# Output of a DFT surrogate for known or invented materials (not simulated directly)

Q: What does ML-HSE give for a native selenium interstitial in CaBi2Se4 in C2/m (remark: further charges may be stable)?
A: The E(0/−) - E_VBM is 1.2 eV.

Q: What does ML-HSE give for iron at the tantalum position in Sr3Ta6Si4O26 in P-62m (remark: further charges may be stable)?
A: The E(0/−) - E_VBM is 1.1 eV.

Q: What does ML-r2SCAN with HSE06 band edges give for magnesium at the lanthanum position in Ba2LaAg5S6 in C2/m (remark: further charges may be stable)?
A: The E(0/−) - E_VBM is 0.1 eV.

Task: estimate the ML-HSE result for chromium at the selenium position in gallium selenide in R3m (remark: further charges may be stable).
Answer: E(0/−) - E_VBM 0.7 eV

Task: estimate the ML-DD-RSH-CAM result for Cl on O's site in Al2GeO4F2 in Pnma (remark: further charges may be stable).
Answer: E(0/−) - E_VBM 7.1 eV

Q: What does ML-r2SCAN with HSE06 band edges give for magnesium at the gallium position in strontium gallate in P21 (remark: further charges may be stable)?
A: The E(0/−) - E_VBM is 1.4 eV.

Task: estimate the ML-r2SCAN with HSE06 band edges result for scandium at the zirconium position in orthorhombic zirconium tungsten phosphate (remark: further charges may be stable).
Answer: E(0/−) - E_VBM 1.5 eV

Q: What does ML-r2SCAN with HSE06 band edges give for a native oxygen interstitial in Ni2BeO3 in Imm2 (remark: further charges may be stable)?
A: The E(0/−) - E_VBM is 1.7 eV.

Task: estimate the ML-r2SCAN+rVV10 with HSE06 band edges result for a palladium-site vacancy in PdTeO3 in C2/m (remark: further charges may be stable).
Answer: E(0/−) - E_VBM 0.3 eV

Task: estimate the ML-HSE result for a calcium-site vacancy in dicalcium stannide in Pnma (remark: further charges may be stable).
Answer: E(0/−) - E_VBM 0.0 eV

Q: What does ML-HSE give for a barium-site vacancy in LiBaAlTe3 in P1 (remark: further charges may be stable)?
A: The E(0/−) - E_VBM is 0.5 eV.

Task: estimate the ML-HSE result for vanadium at the niobium position in NbO(AsO4) in P4/n (remark: further charges may be stable).
Answer: E(0/−) - E_VBM 2.9 eV

Task: estimate the ML-r2SCAN with HSE06 band edges result for a native germanium interstitial in barium tetragermanate in P-6c2 (remark: further charges may be stable).
Answer: E(0/−) - E_VBM 4.4 eV

Q: What does ML-r2SCAN with HSE06 band edges give for interstitial hydrogen in LiZnO2 in P63/mmc (remark: further charges may be stable)?
A: The E(0/−) - E_VBM is 1.4 eV.

Q: What does ML-r2SCAN with HSE06 band edges give for a calcium-on-tungsten antisite defect in calcium tungstate in I41/a (remark: further charges may be stable)?
A: The E(0/−) - E_VBM is 2.1 eV.

Q: What does ML-HSE give for fluorine at the oxygen position in Ba5Pt2O9 in P321 (remark: further charges may be stable)?
A: The E(0/−) - E_VBM is 1.8 eV.

Q: What does ML-r2SCAN with HSE06 band edges give for germanium at the silicon position in silicon triboride in Imma (remark: further charges may be stable)?
A: The E(0/−) - E_VBM is 2.0 eV.

Task: estimate the ML-r2SCAN with HSE06 band edges result for a vanadium-site vacancy in Nb2Tl4V2Ga2O17 in C2/c (remark: further charges may be stable).
Answer: E(0/−) - E_VBM 1.0 eV

Task: estimate the ML-r2SCAN+rVV10 with HSE06 band edges result for a fluorine-site vacancy in HoGeF7 in P21/c (remark: further charges may be stable; 4f levels left out).
Answer: E(0/−) - E_VBM 6.1 eV

Task: estimate the ML-HSE result for a silicon-on-aluminum antisite defect in Al2SiSe in I-42d (remark: further charges may be stable).
Answer: E(0/−) - E_VBM 1.7 eV

Task: estimate the ML-DD-RSH-CAM result for a native beryllium interstitial in ordered Mg0.5Hg0.5BeSeS in I4mm (remark: further charges may be stable).
Answer: E(0/−) - E_VBM 2.9 eV

Q: What does ML-r2SCAN with HSE06 band edges give for antimony at the germanium position in chalcopyrite magnesium germanium arsenide (remark: further charges may be stable)?
A: The E(0/−) - E_VBM is 1.5 eV.

Task: estimate the ML-r2SCAN with HSE06 band edges result for iron at the silicon position in calcium magnesium metasilicate in C2/c (remark: further charges may be stable).
Answer: E(0/−) - E_VBM 2.7 eV

Task: estimate the ML-r2SCAN with HSE06 band edges result for aluminum at the silicon position in BaY4Si5O17 in P21/m (remark: further charges may be stable).
Answer: E(0/−) - E_VBM 1.4 eV

Task: estimate the ML-HSE result for a native oxygen interstitial in Ca4RbAuO6 in Cmcm (remark: further charges may be stable).
Answer: E(0/−) - E_VBM 1.9 eV

Task: estimate the ML-HSE result for W on Nb's site in Ca2LaNbO6 in Pc (remark: further charges may be stable).
Answer: E(0/−) - E_VBM 4.5 eV

Task: estimate the ML-r2SCAN with HSE06 band edges result for a vanadium-on-indium antisite defect in indium vanadate in I41/amd (remark: further charges may be stable).
Answer: E(0/−) - E_VBM 3.8 eV

Q: What does ML-DD-RSH-CAM give for Sb on Sn's site in Ag2SnTeSe2 in Cmc21 (remark: further charges may be stable)?
A: The E(0/−) - E_VBM is 0.7 eV.

Q: What does ML-DD-RSH-CAM give for nitrogen at the oxygen position in ceria in Fm-3m (remark: further charges may be stable)?
A: The E(0/−) - E_VBM is 2.4 eV.

Q: What does ML-HSE give for N on Se's site in NaLaSn2Se4 in P2/m (remark: further charges may be stable)?
A: The E(0/−) - E_VBM is 0.0 eV.

Task: estimate the ML-r2SCAN with HSE06 band edges result for tungsten at the tantalum position in PrTa3O9 in Pnma (remark: further charges may be stable; 4f levels left out).
Answer: E(0/−) - E_VBM 3.6 eV